- RuGa on Si(001), with segregated Be: ML-r2SCAN with HSE06 band edges (remark: this method failed a lab check) electron Schottky barrier 0.7 eV
- N2SiSr (space group No. 61), point defect N_Si: ML-DD-RSH-CAM (remark: further charges may be stable) E(0/+) - E_VBM 1.9 eV
- As2Te11 (space group P1), N on Te's site: an ML model of the study of a defect (r2SCAN+rVV10, against HSE06's band edges) (remark: further charges may be stable) defect formation energy for a midgap Fermi level, minimized over the allowed atomic chemical potentials 3.1 eV
- AuBa (space group No. 221), interstitial Au diffusion, path: the easiest: ML-r2SCAN on a learned potential's paths migration energy 0.2 eV
- Cs2O4U (space group No. 139), interstitial Cs diffusion, ion charge: 1, path: the easiest: ML-HSE06 on a learned potential's paths migration energy 0.2 eV
- La2MnSe5Sn (space group No. 36): ML-r2SCAN+rVV10 estimated bandgap 0.7 eV
- (100)-oriented Ge2Hg2MgRb2Se8 surface (space group No. 14): ML-r2SCAN+rVV10 valence band maximum below the vacuum level 5.3 eV
- LaCa/a-HfO2 stack: ML-r2SCAN (remark: a learned potential made the glass) unrelaxed work of separation 2.9 J m⁻²
- Cu2NdSi2 (space group No. 139): ML-r2SCAN ΔHf -0.6 eV per atom
- AlGa3P4 (space group No. 215), point defect P_Al: ML-DD-RSH-CAM (remark: further charges may be stable) E(−/0) - E_VBM 2.2 eV
- O3Rh2 (space group No. 1), point defect O_i: ML-HSE06 (remark: further charges may be stable) E(0/+) - E_VBM 0.3 eV
- Cu4Na2S3 (space group No. 12), point defect Co_Cu, in the growth that favours it most: ML-r2SCAN with HSE06 band edges (remark: further charges may be stable) E_form (EF at midgap) 0.6 eV
- a-Pd0.7Zr0.3O2/GaN insulator-semiconductor interface: ML-r2SCAN with hybrid band edges (remark: a learned potential made the glass; this method failed a lab check) conduction-band offset ΔEc (Pd0.7Zr0.3O2 relative to GaN) 0.2 eV
- monolayer MoS2/Ta(110) interface: ML-r2SCAN+rVV10 with HSE06 band edges (remark: this method failed a lab check) electron Schottky barrier 0.9 eV
- CMg2SnSr (space group No. 107): ML-r2SCAN bulk modulus B0 55 GPa
- Zr8Ge2C7 (space group R-3m), (0001) surface: ML-r2SCAN work function φ 5.2 eV
- GaNbO18Sr2W5 (space group No. 15), interchange of one Nb atom and one Sr atom, charge: 0: ML-r2SCAN+U ΔE for site exchange of a nearby atom pair 4.7 eV
- Ba2ZnMoO6 (space group Fm-3m), Zn on Ba's site: ML-r2SCAN with HSE06 band edges (remark: further charges may be stable) E(0/+) - E_VBM 0.9 eV
- BaMgSe6Sn2 (space group No. 140), point defect V_Sn: ML-r2SCAN+rVV10 with HSE06 band edges (remark: further charges may be stable) E(0/+) - E_VBM 0.7 eV
- a-Al0.47Ta0.3Ti0.23O1.915: ML-r2SCAN+rVV10 (remark: a learned potential made the glass) Young's modulus 123 GPa
- amorphous Au58La34Si8 oxide: ML-r2SCAN+rVV10 (remark: a learned potential made the glass) mass density 7.5 g cm⁻³
- Pt(111) on Zr-ended CaZrO3(010) (orthorhombic perovskite structure): ML-r2SCAN+rVV10 with HSE06 band edges electron Schottky barrier 3.1 eV
- (110)-oriented N8Ti5V surface (space group No. 216): ML-r2SCAN work function φ 4.1 eV
- C3Rh12Sc3Te9Zr (space group No. 187): ML-PBEsol modulus of rigidity 51 GPa
- BLiRh (space group No. 70): ML-r2SCAN bulk modulus B0 140 GPa
- Ti8Al2MoW (space group Amm2): ML-r2SCAN ΔHf -0.2 eV per atom
- GeRhTe4 (space group No. 12): ML-r2SCAN+rVV10 bulk modulus B0 51 GPa
- BaxPb1−xTiO3 (x = 0.5)/BaxPb1−xSnO3 (x = 0.5) heterojunction (substrate: SrHf0.25Ti0.75O3(001)): an ML model of a dielectric-dependent hybrid+SOC (remark: this method failed a lab check) valence band offset Ev(Ba0.5Pb0.5TiO3) − Ev(Ba0.5Pb0.5SnO3) 0.8 eV
- C18H10F12I2Zr2 (space group No. 2): ML-r2SCAN+rVV10 estimated bandgap 3.1 eV
- tetragonal SnF4(001)/cubic LaP(100): ML-r2SCAN+rVV10 with HSE06 band edges valence band offset Ev(SnF4) − Ev(LaP) -5.5 eV
- Pb(111) on In2O3(11−20) (corundum structure): ML-r2SCAN+rVV10 (remark: this method failed a lab check) interfacial work of separation 0.8 J m⁻²
- (031)-oriented S3YZr surface (space group No. 62): ML-r2SCAN surface energy σ 0.8 J m⁻²